# Learned estimates of DFT results for real and hypothetical materials

[ML-DFT (r2SCAN)] BaSrGaAl (space group Amm2): reflectance at a wavelength of 650 nm = 43.6 %
[ML-DFT (r2SCAN)] B3 Cd1 Na1 O6 (space group C2/c): predicted volume deformation potential of the minimum direct band gap = -3.45 eV
[ML-r2SCAN+rVV10 and r2SCAN] Ac1 Ga3 Se4 (space group P63mc): thin-film piezo coefficient e31f (max.) = 0.091 C/m2
[ML-DFT (r2SCAN)] CsAgOs2O8 (space group P-1): energy separation to the next conduction band of the same spin = 0.05 eV
[ML-DFT (r2SCAN)] Co1 La3 Sc5 Y2 (space group Pm-3m): formation energy with SOC = 0.04 eV/atom
[ML-r2SCAN+rVV10] Bi14 Ge3 Ni12 Te9 (space group Pma2): ρ_calc = 9.8 g/cm^3
[ML-r2SCAN+rVV10] amorphous Si60N40 oxynitride with 50% N (remark: a learned potential made the glass): mean coordination of the cations = 4.13
[ML-r2SCAN shifted to the HSE06 gap] As2 Cl1 O8 Pa1 (space group P-3m1): birefringence at 589 nm = 0.103